Machine-learning estimates, not calculations

[estimated hybrid DFT (HSE06)] monoclinic HfO2 (P2_1/c), Ni(Hf)–W(Hf) pair (remark: shallow levels aren't counted): transition level above valence band (-1/-2) = 3.99 eV
[ML-hybrid DFT (HSE06)] wurtzite GaN (P6_3mc), P(N)–Re(Ga) pair (remark: shallow levels aren't counted): transition level above valence band (+2/+1) = 1.59 eV
[ML-estimated hybrid DFT (HSE06)] β-Si3N4, C(Si)–Cr(i) pair (remark: shallow levels aren't counted): transition level above valence band (+2/+1) = 1.57 eV
[estimated hybrid DFT (HSE06)] alpha-Al2O3 (R-3c), Fe on Al's site next to Zr on Al's site (remark: shallow levels aren't counted): transition level above valence band (+2/+1) = 0.74 eV
[ML-hybrid DFT (HSE06)] 4H-SiC (P6_3mc), Mg(C)–Sn(Si) pair (remark: shallow levels aren't counted): transition level above valence band (-1/-2) = 2.2 eV